formula; space group; case; functional; remark; result
cubic strontia; Fm-3m, No. 225; H in an interstitial position (H_{i}); ML-r²SCAN with HSE06 band edges; further charges may be stable; (+/0) defect level above the top of the valence band 3.60 eV
tetragonal PtMg intermetallic; P4/mmm, No. 123; (1 0 0) facet; ML-r²SCAN; -; work function φ 3.93 eV
amorphous Y73Sb27 oxynitride with 40% N; -; -; an ML model of a learned potential; -; density ρ 5.02 g/cc
spinel Er2MgSe4; -; Li incorporated on the Mg sublattice (Li_{Mg}); ML-r²SCAN+rVV10 with HSE06 band edges; "further charges may be stable; 4f levels left out"; (0/-) defect level above the top of the valence band 0.18 eV
ZnxCd1−xSe (x = 0.5)/AlAs interface (substrate: InP(001)); -; -; ML-HSE06+SOC; this method failed a lab check; electron barrier from Zn0.5Cd0.5Se into AlAs 0.52 eV
La2ZnNiS5; P4/ncc; -; ML-HSE06; -; electronic contribution to the dielectric constant 6.71
orthorhombic Sc3GeSe2(1 0 3) surface; Immm, No. 71; -; ML-r²SCAN; -; surface energy per unit area 0.66 J m-2
a-Se-As-Nb (31 at.% As and 30 at.% Nb, balance Se); -; -; ML-r²SCAN+rVV10; a learned potential made the glass; Young's modulus (Y) 44.1 GPa
trigonal Cu37Si14Sb3; P3, No. 143; -; ML-r²SCAN; -; estimated band-gap energy 0.00 eV
KLaO2(10-14) (R-3m) grown on Cu2O(110) (Pn-3m); -; -; ML-r²SCAN+rVV10 with HSE06 band edges; -; hole barrier from KLaO2 into Cu2O -1.55 eV
monoclinic actinium lanthanum lead oxide AcLaPb2O7; P21, No. 4; -; ML-r²SCAN+rVV10; -; hole mass 2.25 mₑ
amorphous ZrO2 with a crystalline Zr3LuN4 metal gate; -; -; ML-r²SCAN; a learned potential made the glass; rigid work of separation 2.62 J m-2